Estimates for ideal, clean interfaces

Fd-3m ZrW2(110) on R-3m KErTe2(10-14)
functional: estimated r2SCAN+rVV10
remark: this method failed a lab check: work of separation
work of separation: 1.74 J/m²

cubic TbN(100) covered by tetragonal BaTe₂(112)
functional: estimated r2SCAN+rVV10
work of separation: 0.68 J/m²

tetragonal Zr₂Ni(110) covered by cubic ThTe(111)
functional: estimated r2SCAN+rVV10
work of separation: 3.19 J/m²

P-3m1 MgAl2C2(0001) on Cmcm BaPdS2(010)
functional: estimated r2SCAN+rVV10
work of separation: 0.92 J/m²

cubic HoHg(110) covered by cubic Ti₃InN(110)
functional: estimated r2SCAN+rVV10
work of separation: 2.95 J/m²

CuAu(101) on YF3(001) (β-YF3 structure)
functional: estimated r2SCAN+rVV10
remark: this method failed a lab check: a work of adhesion's change between two substrates
work of separation: 0.57 J/m²

tetragonal BaS₃(100) covered by cubic BaMoO₃(100)
functional: estimated r2SCAN+rVV10
remark: this method failed a lab check: work of separation
work of separation: 1.23 J/m²

SiC(110) (F4̄3m) covered by rhombohedral NaScO₂(101̄4)
functional: estimated r2SCAN+rVV10
work of separation: 1.95 J/m²

Fm-3m Cu(111) on P4/mmm MnPt(001)
functional: estimated r2SCAN+rVV10
work of separation: 3.44 J/m²

P63/mmc Ti2GaN(0001) on I4/mmm TiAl3(001)
functional: estimated r2SCAN+rVV10
work of separation: 4.55 J/m²

orthorhombic NaAlF₄(010) covered by tetragonal Pd₄Se(100)
functional: estimated r2SCAN+rVV10
remark: this method failed a lab check: work of separation
work of separation: 0.49 J/m²

tetragonal Ba₂PbO₄(110) covered by rhombohedral ZnSnF₆(011̄2)
functional: estimated r2SCAN+rVV10
work of separation: 0.98 J/m²

Zr(0001) on IrO2(110) (rutile structure)
functional: estimated r2SCAN+rVV10
remark: this method has passed no lab check, and failed one on pairs that react
work of separation: 6.06 J/m²

cubic Si(111) covered by cubic LaMg(110)
functional: estimated r2SCAN+rVV10
remark: this method failed a lab check: work of separation
work of separation: 2.86 J/m²

Pm-3m TlBr(110) on Pnma SrHfO3(001)
functional: estimated r2SCAN+rVV10
work of separation: 0.98 J/m²

I4/mmm In(101) on Fd-3m Ge(110)
functional: estimated r2SCAN+rVV10
remark: this method failed a lab check: work of separation
work of separation: 1.36 J/m²

hexagonal MoP(0001) covered by tetragonal TiSb₂(112)
functional: estimated r2SCAN+rVV10
work of separation: 3.84 J/m²

trigonal SrGeTeO₆(112̄2) covered by hexagonal Be(101̄0)
functional: estimated r2SCAN+rVV10
remark: this method failed a lab check: work of separation
work of separation: 2.31 J/m²

cubic NiAl(110) covered by orthorhombic Ti₉Se₂(010)
functional: estimated r2SCAN+rVV10
work of separation: 2.36 J/m²

orthorhombic ZrPtGe(001) covered by tetragonal WSi₂(110)
functional: estimated r2SCAN+rVV10
work of separation: 3.65 J/m²

I41/amd GdVO4(110) on P63/mmc Sc2O2S(0001)
functional: estimated r2SCAN+rVV10
work of separation: 1.1 J/m²

I4/mmm Ba2ZnN2(110) on I-42d CdSiAs2(101)
functional: estimated r2SCAN+rVV10
work of separation: 0.73 J/m²

orthorhombic WTe₂(001) covered by hexagonal Tl(101̄1)
functional: estimated r2SCAN+rVV10
work of separation: 0.55 J/m²

cubic PrMg₂(110) covered by cubic RuAl(110)
functional: estimated r2SCAN+rVV10
work of separation: 3.3 J/m²